1. Gd6O12Te (space group R-3, No. 148): ML-hybrid DFT (HSE06) predicted VBM–CBM gap 4.58 eV
2. BaYbF5 (space group P212121): ML-r2SCAN+U ΔHf -3.92 eV per atom
3. CaCdZnSb2 (calcium cadmium zinc antimonide) (space group Pnma, No. 62), temperature: 300: ML-r2SCAN+rVV10 average LTC at 300 K excluding isotope scattering, from r2SCAN Boltzmann transport calculations 0.80 W m-1 K-1
4. Y3Sc2Ru2 intermetallic (space group C2/m, No. 12): ML-DFT (r2SCAN) predicted VBM–CBM gap 0.00 eV
5. InSe6Si2 (space group R3, No. 146): ML-r2SCAN+rVV10 (remark: without LO-TO splitting) ω_max(Γ) 460 cm^-1
6. Ce4In3Ga4Co6SiNi2 (space group R-3m): ML-DFT (r2SCAN) B0 97 GPa
7. CuMg2AlSe4 (space group Pmn21): ML-TASK predicted VBM–CBM gap 3.12 eV
8. AgAs3O12Ti2 (space group R-3c, No. 167): ML-DFT (r2SCAN) (remark: without LO-TO splitting) ω_max(Γ) 1004 cm^-1